| crystal | symmetry | system | theory | remark | result |
|---|---|---|---|---|---|
| HfO2–largely disordered Ni3Zr interface, with 4.5 O/nm² at the interface | - | - | ML-DFT-r2SCAN | a learned potential made the glass | unrelaxed work of separation 3.7 J/m² |
| Er(0001) [P63/mmc] on top of Er2O2Se(0001) [P-3m1] | - | - | ML-r2SCAN+rVV10 | this method failed a lab check | work of separation 1.8 J/m² |
| TiGa16Ge3O32 | C2221 | Ge_i | ML-r2SCAN with HSE06 band edges | further charges may be stable | transition level above valence band (+1/0) 4.1 eV |
| MgHg2CdS4 | I-42m | (102) surface, from the bulk band edges | ML-r2SCAN+rVV10 | - | ionization potential 6.3 eV |
| LuScAl2O6 | P-4m2 | - | ML-DFT-r2SCAN | without LO-TO splitting | highest zone-center phonon frequency 740 cm⁻¹ |
| MgMoF6 | R-3 | - | ML-DFT-HSE06 | - | electronic permittivity 2.2 |
| Li2BaSr2Si2(10-11) | R-3m | - | ML-DFT-r2SCAN | - | work function 2.2 eV |
| KLiBeF4 | P63 | - | ML-DFT-r2SCAN | - | static dielectric constant 5.1 |
| Pd2Si(10−11) with a Hf(0001) overlayer | - | - | ML-r2SCAN+rVV10 | this method failed a lab check | work of separation 3.8 J/m² |
| CaIn2P2 | P63/mmc | C_P | ML-DFT-HSE06 | further charges may be stable | transition level above valence band (0/-1) 0.0 eV |
| ZrO2-Al2O3-TiO2 glass (molar ratio 76.8:8.1:15.1) | - | - | ML-DFT-r2SCAN | a learned potential made the glass | static dielectric constant 22 |
| MoC(10−10) with a CuAu(101) overlayer | - | - | ML-r2SCAN+rVV10 | this method failed a lab check | work of separation 2.9 J/m² |
| FrSbS2 | P-1 | Sb on S's site | ML-DFT-HSE06 | further charges may be stable | transition level above valence band (0/-1) 1.4 eV |
| V4SeS3O14 | P63mc | - | ML-PBEsol+U | - | electronic permittivity 4.2 |
| Tl3VO4 | I-42m | - | ML-DFT-r2SCAN | - | static dielectric constant 22 |
| Ga2(CN2)3 | R-3c | Hf_Ga | ML-DD-RSH-CAM | further charges may be stable | transition level above valence band (0/-1) 4.1 eV |
| Cu2HgF6 | P3m1 | - | ML-r2SCAN+U+rVV10 | - | predicted band gap 2.1 eV |
| BaSrAg3 | Cmcm | - | ML-DFT-r2SCAN | - | bulk modulus 32 GPa |
| monolayer SnSe on Zn(0001) | - | - | ML-r2SCAN+rVV10 | - | unrelaxed work of separation 0.6 J/m² |
| GaAlSb2 | I-42d | Si_Ga | ML-DFT-HSE06 | further charges may be stable | transition level above valence band (+1/0) 1.3 eV |
| La3Y9BeC8 | P-42m | neutral V_C, C-rich limit | ML-DFT-r2SCAN | - | formation energy 0.4 eV |
| Ru13Ge2 | P-1 | - | ML-r2SCAN, from the Fermi surface | - | mean plasma frequency 3.2 eV |
| CsNaAl2Cl8 | R-3 | - | ML-r2SCAN+rVV10 | - | shear modulus 7 GPa |
| CdBeTe2 | Pna21 | - | ML-r2SCAN+rVV10 | without LO-TO splitting | highest zone-center phonon frequency 461 cm⁻¹ |